K3NaLi2Mg3O6 in P-1, No. 2 | ML-DFT (r2SCAN) | mean electron mass 0.46 electron masses
potassium rubidium calcium arsenide (KRbCa2As2) in P4mm, No. 99 | ML-r2SCAN+rVV10 | mean electron mass 0.271 electron masses
gold vanadium oxide (AuVO4) in P-1, No. 2 | ML-r2SCAN+U | mean electron mass 2.37 electron masses
strontium magnesium selenide (Sr2MgSe3) in C2, No. 5 | ML-r2SCAN+rVV10 | mean electron mass 0.45 electron masses
Nb6SI9 in P-1, No. 2 | ML-r2SCAN+rVV10 | mean electron mass 6.1 electron masses
Sr3CuPdRu3Cl22 in I-4 | ML-r2SCAN+rVV10 | mean electron mass 16.7 electron masses
bismuth magnesium iridium oxide (BiMg2IrO8) in Cmmm, No. 65 | ML-hybrid DFT (HSE06) | mean electron mass 1.41 electron masses
thallium sodium bismuth chloride (Tl2NaBiCl6) in P2_1/c, No. 14 | ML-r2SCAN+rVV10 | mean electron mass 0.94 electron masses
CuTe2Cl in P21/c | ML-r2SCAN+rVV10 | mean electron mass 0.76 electron masses
Rb2YAcS4 in P21 | ML-r2SCAN+rVV10 | mean electron mass 0.65 electron masses
bismuth magnesium oxide (Bi2Mg16O19) in Aem2, No. 39 | ML-r2SCAN+U | mean electron mass 0.59 electron masses
HfSnC2O8 in P-6m2, No. 187 | ML-r2SCAN+rVV10 | mean electron mass 0.64 electron masses
C16H16NOP in Pc, No. 7 | ML-r2SCAN+rVV10 | mean electron mass 5.4 electron masses
calcium hafnium selenide (Ca6HfSe8) in Fm-3m, No. 225 | ML-DFT (r2SCAN) | mean electron mass 0.66 electron masses
strontium tin fluoride (SrSn2F6) in C2/m, No. 12 | ML-r2SCAN+rVV10 | mean electron mass 0.80 electron masses
Te8H12S2 in Cmce, No. 64 | ML-r2SCAN+rVV10 | mean electron mass 0.36 electron masses
C16H16NO2Ru in P-1, No. 2 | ML-r2SCAN+rVV10 | mean electron mass 9.6 electron masses
La2O(CN2)2 in C2/c, No. 15 | ML-DFT (r2SCAN) | mean electron mass 1.99 electron masses
C8H8Na2N4O5S in P2_1/c, No. 14 | ML-r2SCAN+rVV10 | mean electron mass 9.1 electron masses
C10H10O2Se2 in C2/c | ML-r2SCAN+rVV10 | mean electron mass 2.74 electron masses
RbSbCl6 in C2/c | ML-r2SCAN+rVV10 | mean electron mass 1.74 electron masses
Rb3GdSb2Se6 in C2/m | ML-r2SCAN+rVV10 | mean electron mass 0.42 electron masses
MgSnP2O7 in P2_1/c, No. 14 | ML-DFT (r2SCAN) | mean electron mass 2.07 electron masses
tantalum rhodium sulfide (TaRhS4) in Pmn2_1, No. 31 | ML-r2SCAN+rVV10 | mean electron mass 1.00 electron masses
calcium manganese oxide (Ca3Mn2O7) in I4/mmm, No. 139 | ML-r2SCAN+U | mean electron mass 0.45 electron masses
InGa(BO3)2 in R-3, No. 148 | ML-DFT (r2SCAN) | mean electron mass 0.48 electron masses
Pb2SiSe4 in P21/c | ML-r2SCAN+rVV10 | mean electron mass 0.60 electron masses
Ba3Te2O in Immm, No. 71 | ML-r2SCAN+rVV10 | mean electron mass 0.42 electron masses
francium indium telluride (Fr5InTe4) in P321, No. 150 | ML-r2SCAN+rVV10 | mean electron mass 0.31 electron masses
Mg2SnGeN4 in Pc, No. 7 | ML-DFT (r2SCAN) | mean electron mass 0.240 electron masses
ZrGe2H2Cl6 in P6_3/mmc, No. 194 | ML-r2SCAN+rVV10 | mean electron mass 2.41 electron masses
erbium zirconium selenide (Er2ZrSe5) in Pnma, No. 62 | ML-DFT (r2SCAN) | mean electron mass 0.81 electron masses